Surrogate-model predictions

estimated HSE06 gives Re in interstitial configuration [+2] in monoclinic HfO2 an energy barrier for diffusion (excluding formation) of 3.31 eV.

ML-estimated HSE06 gives S on C's site next to interstitial Ni in 4H-SiC (remark: shallow levels aren't counted) a depth of the +1/0 level below the CBM of 0.52 eV.